Estimated by a model fitted to DFT

crystal, symmetry, system, functional, result
monoclinic ZrO2, -, 1NN complex of the C_Zr substitutional defect with W occupying one Zr site, surrogate HSE06, pair binding energy (C_Zr(0) + W_Zr(+2) → C_Zr–W_Zr(+2)) 0.97 eV
bixbyite Y2O3, -, single P atom replacing Y next to one Ag atom in place of a host Y atom, ML-predicted HSE06, Fermi-level-dependent binding energy at the conduction band's bottom -0.86 eV
InGaZnO4, P2/m, "Y on Ga's site next to a vacancy of In, an ordered alloy", ML-predicted HSE06, neutral binding energy 0.49 eV
diamond cubic Si, -, Ag_Si-Au_Si complex, ML-HSE06, binding energy (positive if they attract) (Ag_Si(0) + Au_Si(+1) → Ag_Si–Au_Si(+1)) 1.63 eV
bixbyite In2O3, -, molybdenum at an indium site paired with tungsten on the indium site, ML-HSE06, equilibrium binding energy at mid-gap -2.19 eV
sinoite (Si2N2O), -, Ge on Si's site next to Se on O's site, surrogate HSE06, binding energy (positive if they attract) (Ge_Si(0) + Se_O(0) → Ge_Si–Se_O(0)) 0.46 eV
wurtzite GaN, -, nearest-neighbour configuration of a single Na atom replacing Ga and one Co atom in an interstitial position, ML-estimated HSE06, binding energy (positive if they attract) (Na_Ga(-1) + Co_i(+2) → Na_Ga–Co_i(+1)) 2.75 eV
monoclinic HfO2, P21/c, "N on O's site next to interstitial vanadium (V, which isn't a vacancy)", surrogate HSE06 hybrid DFT, binding energy E_b (energy released on pairing) for Fermi level at the host's own trapped hole's level -2.42 eV
bulk 2H-WS2, -, vacant W site paired with substitutional La on the W site at nearest-neighbour distance, ML-predicted HSE06, binding energy of the pair in charge state -3 1.08 eV
wurtzite AlN, -, N vacancy beside Fe substituting for Al, ML-predicted HSE06, defect-pair binding energy for Fe_Al(0) + v_N(+2) → Fe_Al–v_N(+2) 0.76 eV
hafnon (HfSiO4), -, phosphorus in place of one hafnium atom beside nitrogen substituting for oxygen, surrogate HSE06, neutral complex dissociation energy 3.92 eV
rutile GeO2, -, Na on Ge's site next to a vacancy of Ge, ML-predicted HSE06, defect-pair binding energy for Na_Ge(+1) + v_Ge(0) → Na_Ge–v_Ge(+1) 2.76 eV
bixbyite Sc2O3, -, Si_Sc-Li_i pair, ML-predicted HSE06, binding energy (attraction positive) for Si_Sc(+1) + Li_i(+1) → Si_Sc–Li_i(+2) 0.27 eV
zinc-blende ZnSe, -, Ca_Zn-Ge_Zn pair, estimated HSE06, association energy for Ca_Zn(0) + Ge_Zn(+2) → Ca_Zn–Ge_Zn(+2) 0.16 eV
B4 ZnO, -, Mg substituting for Zn directly beside the Re-on-Zn substitution, ML-estimated HSE06, binding energy evaluated at the conduction band's bottom 0.01 eV
HfZrO4, Pc, "first-neighbour pair formed by a single Ag atom replacing Zr and one Se atom in place of a host O atom, an ordered alloy", ML-predicted HSE06, energy released by the reaction Ag_Zr(-3) + Se_O(+2) → Ag_Zr–Se_O(-1) 2.29 eV
zinc-blende GaP, -, complex of B occupying one Ga site and substitutional Ca on the Ga site at nearest-neighbour separation, ML-estimated HSE06, neutral complex dissociation energy 0.26 eV
hexagonal La2O3, P-3m1, Y_La-Li_i pair, ML-estimated HSE06, binding energy for Y_La(0) + Li_i(+1) → Y_La–Li_i(+1) 0.21 eV
4H-SiC, -, complex of O replacing a C atom and S on the Si site, estimated HSE06, association energy for O_C(0) + S_Si(0) → O_C–S_Si(0) 2.4 eV
periclase (MgO), -, nearest-neighbor pair of Nb substituting for Mg and Na in place of one Mg atom, ML-HSE06, pair binding energy at total charge +2 1.25 eV
2H-MoS2, P63/mmc, single Sb atom replacing Mo next to Sn on the Mo sublattice, ML-predicted HSE06, fixed-charge binding energy (q = -1) 0.01 eV
θ-Al2O3, -, single La atom replacing Al with the Sr_Al substitutional defect as its nearest neighbour, estimated HSE06, pair binding energy at total charge +1 0.56 eV
cuprite Cu2O, -, F on O's site next to P on Cu's site, ML-estimated HSE06, energy released by the reaction F_O(-1) + P_Cu(+1) → F_O–P_Cu(0) 1.22 eV
h-BN, P63/mmc, first-neighbour pair formed by Mn occupying one B site and N at a site normally held by B, ML-estimated HSE06, binding energy (positive if they attract) (Mn_B(0) + N_B(0) → Mn_B–N_B(0)) 1.67 eV
diamond-cubic Ge, Fd-3m, nearest-neighbor pair of a chromium interstitial and arsenic at a germanium site, ML-estimated HSE06, binding energy when E_F lies at mid-gap -0.1 eV
zinc-blende CdTe, F-43m, first-neighbour pair formed by a single N interstitial and Na at a site normally held by Cd, ML-HSE06, binding energy when E_F lies at the conduction band's bottom -0.17 eV
rhombohedral LaAlO3, R-3c, I substituting for O as a nearest neighbour of a single Y atom replacing Al, estimated HSE06, binding energy associated with I_O(+3) + Y_Al(0) → I_O–Y_Al(+3) 0.53 eV
zircon (ZrSiO4), -, complex of an As_O substitution and strontium substituting for zirconium, surrogate HSE06, binding energy (positive if they attract) (As_O(+1) + Sr_Zr(-2) → As_O–Sr_Zr(-1)) 1.14 eV
"SiGe, ordered as zinc blende (the real alloy is random)", -, first-neighbour pair formed by the Sc_Si substitutional defect and the Nb-on-Si substitution, ML-estimated HSE06, "energy lowering upon pairing, Nb_Si(+1) + Sc_Si(-1) → Nb_Si–Sc_Si(0) 0.32 eV"
rutile SnO2, -, I occupying one O site directly beside the F_i defect, estimated HSE06, pair binding energy for a Fermi level at the conduction band's bottom 0.88 eV
quartz (SiO2), P3221, Ga on Si's site next to Y on Si's site, estimated HSE06, fixed-charge binding energy for Ga_Si(0) + Y_Si(0) → Ga_Si–Y_Si(0) 1.19 eV
β-Si3N4, -, Mg on Si's site next to Te on N's site, ML-predicted HSE06, binding energy (positive if they attract) (Mg_Si(-1) + Te_N(+1) → Mg_Si–Te_N(0)) 2.31 eV